Within ML-r2SCAN+rVV10 and HSE06, triclinic FeC2Se2O6F6 in P-1, #2 is found to have an electronic part of the relative permittivity (ε_el) of 2.55.
tetragonal PdNb2Ti in P4mm, #99 was studied in ML-r²SCAN, where its modulus of elasticity in shear equals 47.4 GPa.
a-Si–Al–O–N (23.3 at.% Si, 17.6 at.% Al, 31.3 at.% O and 27.8 at.% N) was studied in ML-r2SCAN+rVV10 (remark: a learned potential made the glass), where its formation energy per atom equals -2.10 eV atom⁻¹.
Within ML-r2SCAN on a learned potential's paths, Mo migration by the interstitial mechanism in HfMo2 in Fd-3m (path: the easiest) is found to have an activation energy for migration of 0.42 eV.
tetragonal Sn2ZnIn in I-42d, #122 was studied in ML-r2SCAN+rVV10, where its estimated E_gap equals 0.00 eV.
Within ML-r2SCAN+rVV10 with HSE06 band edges, Fm-3m CrN(100) on Fm-3m MgS(100) is found to have a VBM of CrN relative to MgS of 1.30 eV.
Within ML-HSE06 + SOC, the Sn0.0625Ge0.9375/Mg0.75Zn0.25S heterojunction, strained to Si0.625Ge0.375 (001) (remark: this method failed a lab check) is found to have a CBM of Zn0.25Mg0.75S relative to Ge0.9375Sn0.0625 of 0.39 eV.
orthorhombic GdHf2O3 in Immm, #71 was studied in ML-r2SCAN+rVV10, where its modulus of elasticity in shear equals 101 GPa.
Within ML-r2SCAN+rVV10, the (01-11) trigonal Mg2Ca7Sb2Te6 surface in P-3m1, #164 is found to have an ionization potential of 4.25 eV.
Within ML-r2SCAN+rVV10 with HSE06 band edges, monolayer PdS2 on Sb(01-12) (remark: this method failed a lab check) is found to have an electron injection barrier of 0.48 eV.
Within ML-BEEF-vdW, on RPBE's structures, the (100) surface of Zr4Fe7Si in Pnnm is found to have a ΔE_ads of S* (DFT, BEEF-vdW) of -3.26 eV.
Li at the Zn position in tetragonal Cu2ZnGeS4 (CZGS) in I-42m, #121 was studied in ML-r2SCAN with HSE06 band edges (remark: further charges may be stable), where its acceptor level (-/0) above E_v equals 0.07 eV.
Within ML-r²SCAN, a Re3Zr electrode on a-ZrO2, with 4.5 interfacial O atoms per nm² (remark: a learned potential made the glass; this method failed a lab check) is found to have an effective work function of 4.00 eV.
monoclinic Gd2Si2O7 (gadolinium pyrosilicate) in P21/c, #14 was studied in ML-r²SCAN, where its average electron effective mass equals 20.3 m₀.
Ca3Cr2Fe2Se2OF12 in I4/mmm was studied in ML-HSE06, where its electronic part of the relative permittivity (ε_el) equals 3.47.
Mo2N(001) with a SnF4(001) overlayer, coincidence cell 3 was studied in ML-r2SCAN+rVV10 (remark: this method failed a lab check), where its ideal work of separation equals 1.64 J/m².
Within ML-r2SCAN with HSE06's shift, a-GeTeSe (atomic ratio Ge:Te:Se = 14:27:59) (remark: a learned potential made the glass; this method failed a lab check) is found to have an estimated optical band gap E_g from the Tauc plot of 1.12 eV.
the (0001) trigonal Pt6Ti9CsSe6 surface in P-31m, #162 was studied in an ML model of the study of adsorption in HSE06 (starting from r2SCAN's structures), where its H adsorption energy (HSE06) equals 0.16 eV.
Within ML-r2SCAN+rVV10 with HSE06 band edges, cubic CdSe(110) deposited on As2O5(100) is found to have a VBM of CdSe relative to As2O5 of 2.79 eV.
Within an ML model of the study of adsorption in HSE06+D4 (starting from r2SCAN's structures), the (131) orthorhombic Ca3CuSr surface in Cmmm, #65 is found to have a ΔE_ads(CH3) at the HSE06-D4 level of -0.03 eV.
Within ML-r2SCAN and r2SCAN+rVV10, tetragonal SrBaTe4 in P4/nbm, #125 is found to have an electronic part of the relative permittivity (ε_el) of 8.0.
Within ML-r2SCAN+rVV10, Si17H16N2O in P1 is found to have a valence-band hole effective mass of 2.56 m₀.
trigonal Mo2C (dimolybdenum carbide) in P-3m1, #164 was studied in ML-r²SCAN, where its ħω_p (r²SCAN) equals 6.83 eV.
Within ML-r²SCAN, the (10-11) trigonal Ga2CaSi2 surface in P-3m1, #164 is found to have a r2SCAN-calculated adsorption energy E_ads for NH3 of -0.83 eV.